Approximate values from a learned model for real and hypothetical materials (not calculations):

Formula & Space group & System & Theory & Result \\
\hline
Cl6 Fr2 V1 & I4/mmm, no. 139 & - & ML-r2SCAN+U+rVV10 & predicted band gap 0.9 eV \\
As4 Ba1 Ga4 S1 & R3m, no. 160 & interchange of one Ga atom and one Ba atom, charge: 0 & ML-r²SCAN & formation energy of a close antisite pair 3.5 eV \\